Surrogate-model predictions for known or invented materials (not calculations).

Calculations on the (011) surface of Lu3Fe4Ge4 (Immm) with ML-RPBE yield a RPBE-calculated adsorption energy E_ads for OH of -1.66 eV.